Crystal & Space group & Theory & Remark & Result \\
\hline
GeSn (6.25% Sn)/InGaAs (50% In) heterojunction (substrate: InP(001)) & - & ML-HSE06 with spin–orbit coupling & this method failed a lab check & hole barrier from the first layer into the second 0.6 eV \\
36.1La$_2$O$_3$-63.9SrO glass (mol%) & - & ML-r2SCAN+rVV10 & a learned potential made the glass & density 5.3 g/cm³ \\
LiZnF$_3$ & R3c, rhombohedral & ML-r2SCAN meta-GGA & - & hole mass 4 m_e \\
ZrGa2 on BeTe(110) & - & ML-r2SCAN with HSE06 band edges & this method failed a lab check & electron barrier 1.7 eV \\